Estimated by a model fitted to DFT

| Compound | Case | Functional | Result |
|---|---|---|---|
| m-HfO₂ | Ag-Sn pair (AgHf–SnHf) | ML-HSE06 hybrid DFT | association energy (Ag_Hf³⁻ + Sn_Hf⁰ → (Ag_Hf-Sn_Hf)³⁻, energy released on pairing) 0.17 eV |
| 4H-SiC | B-Mg pair (BC–MgSi) | ML-estimated HSE06 hybrid DFT | association energy (B_C⁻ + Mg_Si⁰ → (B_C-Mg_Si)⁻, energy released on pairing) 1.14 eV |